Crystal, Symmetry, Theory, Formation energy from the elements [eV per atom]
TaMoB, Fmmm, ML-r2SCAN meta-GGA, -0.5
La₆Ge₂Al, P-62m, ML-r2SCAN meta-GGA, -0.6
La16Ge13, P-62m, ML-r2SCAN meta-GGA, -0.9
Sn3As, Pmmn, ML-r2SCAN meta-GGA, 0.0
Fr₅Ta₂Nb₃O₁₀F₁₀, I4/m, ML-r2SCAN meta-GGA, -3.1
YSn₂Ge, Cmcm, ML-r2SCAN meta-GGA, -0.4
Ca4Cu6Sn9Au, Ima2, ML-r²SCAN+rVV10, -0.3
ScTiIn₆Cu₁₆, R3m, ML-r2SCAN meta-GGA, -0.1
TlSrAsS4, P21/m, ML-r²SCAN+rVV10, -0.9
LaPdIn₅, C2, ML-r2SCAN meta-GGA, -0.5
Sc₃AsP, Pmmn, ML-r2SCAN meta-GGA, -1.3
Ra₂HIO₆, Cm, ML-r2SCAN meta-GGA, -1.7